Surrogate-model predictions

At the estimated r2SCAN+rVV10 level, Fm-3m ThSe(100) on P63/mmc MoSe2(0001) (remark: this method failed a lab check: work of separation) shows a work of separation of 0.5 J/m². At the estimated r2SCAN+rVV10 level, PtP<sub>2</sub>(100) [Pa-3] on a DyCl<sub>3</sub>(001) [Cmcm] substrate shows a work of separation of 0.4 J/m². At the estimated r2SCAN+rVV10 level, Ti<sub>2</sub>GaC(0001) [P6<sub>3</sub>/mmc] on a GaS(0001) [P6<sub>3</sub>/mmc] substrate (remark: this method failed a lab check: work of separation) shows a work of separation of 1.9 J/m². At the estimated r2SCAN+rVV10 level, Ag<sub>5</sub>SbS<sub>4</sub>(110) [Cmc2<sub>1</sub>] on a SrCl<sub>2</sub>(111) [Fm-3m] substrate shows a work of separation of 0.2 J/m². According to estimated r2SCAN+rVV10, CoO(100) [Fm-3m] on a CaB<sub>2</sub>O<sub>4</sub>(001) [Pbcn] substrate has a work of separation of 0.7 J/m². According to estimated r2SCAN+rVV10, LiTl(110) [Pm-3m] on a TiTe<sub>2</sub>(0001) [P-3m1] substrate has a work of separation of 0.8 J/m². At the estimated r2SCAN+rVV10 level, Rh(001) on PbF2(111) (fluorite structure) (remark: this method failed a lab check: a work of adhesion's change between two substrates) shows a work of separation of 1 J/m². According to estimated r2SCAN+rVV10, the interface between Cu<sub>3</sub>Au(111) and wurtzite-structured AlN(10−10) (remark: this method failed its lab check) has a work of separation of 2 J/m². At the estimated r2SCAN+rVV10 level, P4/mmm CoPt(001) on Cmce BaSiN2(010) (remark: this method failed a lab check: work of separation) shows a work of separation of 0.7 J/m². According to estimated r2SCAN+rVV10, TiN(100) [Fm-3m] on a Lu(10-11) [P6<sub>3</sub>/mmc] substrate has a work of separation of 2.7 J/m². According to estimated r2SCAN+rVV10, MoTe<sub>2</sub>(0001) [P6<sub>3</sub>/mmc] on a CaMg<sub>2</sub>Sb<sub>2</sub>(0001) [P-3m1] substrate has a work of separation of 0.4 J/m². At the estimated r2SCAN+rVV10 level, CoGe(110) [C2/m] on a TiAl(101) [P4/mmm] substrate shows a work of separation of 3.9 J/m².